- Cd0.75Zn0.25Se/HgTe0.125Se0.875 interface on a (001) MgS0.125Te0.875 substrate: ML-HSE06 + spin-orbit coupling (remark: this method failed a lab check) barrier height for electrons going from Zn0.25Cd0.75Se to HgSe0.875Te0.125 -0.97 eV
- Al0.5Ga0.5As0.5625Sb0.4375/InP interface on a (001) InP substrate: ML-HSE06 + spin-orbit coupling (remark: this method failed a lab check) barrier height for electrons going from Al0.5Ga0.5As0.5625Sb0.4375 to InP -0.62 eV
- In0.5625Ga0.4375As/Hg0.5625Zn0.4375Se on Zn0.5Mg0.5S(110): ML-HSE06 + spin-orbit coupling (remark: this method failed a lab check) barrier height for electrons going from In0.5625Ga0.4375As to Hg0.5625Zn0.4375Se -0.48 eV
- Ga0.6875In0.3125As/In0.375Al0.5Ga0.125As interface on a (001) InP substrate: ML-HSE06 + spin-orbit coupling (remark: this method failed a lab check) barrier height for electrons going from In0.3125Ga0.6875As to In0.375Al0.5Ga0.125As 0.49 eV
- GaSb0.625As0.375/In0.375Ga0.625As0.5Sb0.5 interface on a (001) GaAs0.375Sb0.625 substrate: ML-HSE06 + spin-orbit coupling (remark: this method failed a lab check) barrier height for electrons going from GaAs0.375Sb0.625 to In0.375Ga0.625As0.5Sb0.5 -0.20 eV
- In0.4375Al0.3125Ga0.25As/Al0.4375Ga0.5625As0.75Sb0.25 interface on a (001) In0.375Al0.625As substrate: ML-HSE06 + spin-orbit coupling (remark: this method failed a lab check) barrier height for electrons going from In0.4375Al0.3125Ga0.25As to Al0.4375Ga0.5625As0.75Sb0.25 0.44 eV
- AlSb0.125As0.875/AlAs interface on a (001) InP substrate: ML-HSE06 + spin-orbit coupling (remark: this method failed a lab check) barrier height for electrons going from AlAs0.875Sb0.125 to AlAs -0.03 eV
- CdTe0.375S0.625/Ga0.5In0.5P interface on a (001) Zn0.625Cd0.375Se substrate: ML-HSE06 + spin-orbit coupling (remark: this method failed a lab check) barrier height for electrons going from CdS0.625Te0.375 to In0.5Ga0.5P 0.43 eV
- In0.5Ga0.5P0.9375Sb0.0625/Al0.6875In0.3125As interface on a (001) GaAs substrate: ML-HSE06 + spin-orbit coupling (remark: this method failed a lab check) barrier height for electrons going from In0.5Ga0.5P0.9375Sb0.0625 to In0.3125Al0.6875As 0.13 eV
- Al0.0625Ga0.9375As0.75P0.25/Al0.625In0.375P interface on a (001) In0.4375Ga0.5625P substrate: ML-HSE06 + spin-orbit coupling (remark: this method failed a lab check) barrier height for electrons going from Al0.0625Ga0.9375As0.75P0.25 to In0.375Al0.625P -0.14 eV
- In0.3125Al0.25Ga0.4375As/In0.5625Al0.125Ga0.3125As on GaAs(110): ML-HSE06 + spin-orbit coupling (remark: this method failed a lab check) barrier height for electrons going from In0.3125Al0.25Ga0.4375As to In0.5625Al0.125Ga0.3125As -0.27 eV
- Al0.125In0.875P/InP0.4375As0.5625 interface on a (110) GaSb substrate: ML-HSE06 + spin-orbit coupling (remark: this method failed a lab check) barrier height for electrons going from In0.875Al0.125P to InAs0.5625P0.4375 -0.25 eV